Q: What does ML-r2SCAN+rVV10 with HSE06 band edges give for YF3(010) [Pnma] contacted by Ag(111) [Fm-3m] (remark: this method failed a lab check)?
A: The hole injection barrier is 6.73 eV.

Q: What does ML-DFT-r2SCAN give for the titanium palladium nitride Ti7PdN8 in Fm-3m, #225?
A: The solar absorptance of an opaque sample is 36.5 %.

Q: What does ML-r2SCAN+rVV10 give for O5Si2Sn in P2_1/c, #14?
A: The gravimetric heat capacity at constant volume (298 K) is 0.519 J/g·K.

Task: estimate the ML-DFT-HSE06 result for Rb3RhF6 in P-1.
Answer: estimated minimum direct energy gap 4.63 eV

Task: estimate the ML-r2SCAN+rVV10 shifted to the HSE06 gap result for C9H15GdO12 in P-1.
Answer: direct absorption onset at α = 10 μm⁻¹ 5.67 eV

Task: estimate the ML-r2SCAN+rVV10 result for the yttrium lanthanum phosphide Y4LaP5 in Cmc2_1, #36.
Answer: P-wave velocity VP 5.89 km s⁻¹

Q: What does ML-r2SCAN+rVV10 give for C16H14O5 in P-1?
A: The density of states effective mass for electrons is 7.4 m_0.

Task: estimate the ML-r2SCAN+rVV10 result for Ge2PdTa4 in R-3m, #166.
Answer: worst-axis ρ0λ 21.3 ×10⁻¹⁶ Ω m²

Q: What does ML-DFT-HSE06 give for a Ni_{Mg} center in magnesium cadmium sulfide Mg3CdS4 in P-43m, #215 (remark: further charges may be stable)?
A: The (0/-) acceptor level below the conduction band is 0.67 eV.

Q: What does ML-DFT-r2SCAN give for the barium indium boride BaIn2B2 in I4/mmm, #139?
A: The vt is 2.63 km s⁻¹.

Q: What does ML-DFT-HSE06 give for O40SiTe8Zr7 in P-1, #2?
A: The reflectance R (hν < Eg) is 0.106.

Task: estimate the ML-DFT-r2SCAN result for Sm4Mg3Al in R-3m.
Answer: Im ε_inter at ħω = 1.5 eV 28.5

Q: What does ML-r2SCAN+U give for As2BaO8V in C2/m, #12 (absolute temperature 300 K)?
A: The LTC along the c-axis is 1.34 W/m-K.

Task: estimate the ML-DFT-HSE06 result for a Br_{Te} center in sodium samarium telluride NaSmTe2 in R-3m, #166 (remark: further charges may be stable; 4f levels left out).
Answer: (+/0) donor level below the conduction band 0.01 eV

Task: estimate the ML-DFT-r2SCAN result for V2MoRu3 intermetallic in P4/mmm, #123.
Answer: negative of the ratio of the real to the imaginary part of the permittivity at 633 nm 0.01

Q: What does ML-DFT-HSE06 give for Cu6Hg4Li10Mn3S20Zn2 in I-42m, #121?
A: The estimated minimum direct energy gap is 2.01 eV.

Q: What does ML-r2SCAN+rVV10 give for AsB15InSe19 in P-1, #2?
A: The vt is 1.82 km s⁻¹.

Q: What does ML-DFT-r2SCAN give for amorphous Zr48Ca22Hf23Cu7 (remark: a learned potential made the glass)?
A: The CN_avg is 12.1.

Q: What does ML-DFT-r2SCAN give for the bismuth potassium oxide BiKO3 in Pnma, #62?
A: The estimated minimum direct energy gap is 0.96 eV.

Task: estimate the ML-DFT-r2SCAN result for the calcium molybdenum telluride CaMo6Te6 in P-6, #174.
Answer: net magnetic moment μ 0.000 μB/atom

Task: estimate the ML-r2SCAN+U shifted to the HSE06 gap result for the lithium uranium fluoride LiUF6 in R-3, #148.
Answer: refractive-index anisotropy at 589 nm 0.0087

Task: estimate the ML-DFT-r2SCAN result for a (10-1)-oriented surface of scandium molybdenum nitride ScMoN3 in P2_1/m, #11 (from the bulk band edges).
Answer: electron affinity χ 3.89 eV

Q: What does ML-DFT-r2SCAN give for SrRuZn2 intermetallic in P2_1/m, #11?
A: The RMS Fermi velocity is 4.00 ×10⁵ m/s.

Task: estimate the ML-DFT-r2SCAN result for BaLa3Ag4 in P4/mmm.
Answer: Im ε_inter at ħω = 2 eV 11.1